Surrogate-model predictions

{"formula": "rhombohedral Ca2PI(0001) with a hexagonal AuSn(10-10) overlayer", "xc": "surrogate r2SCAN+rVV10", "remark": "this method failed a lab check: work of separation", "work of separation [J/m²]": 0.24}
{"formula": "tetragonal Si3Ge(110) [diamond structure (100)] with a D88 pentatitanium trisilicide (10-10) overlayer", "xc": "surrogate r2SCAN+rVV10", "remark": "this method failed a lab check: work of separation", "work of separation [J/m²]": 3.57}
{"formula": "tetragonal barium tungstate (101) with a rhombohedral bismuth selenide (0001) overlayer", "xc": "surrogate r2SCAN+rVV10", "work of separation [J/m²]": 0.26}
{"formula": "cubic strontium fluoride (110) with a trigonal Zr5Te6(10-11) overlayer", "xc": "surrogate r2SCAN+rVV10", "remark": "this method failed a lab check: work of separation", "work of separation [J/m²]": 0.55}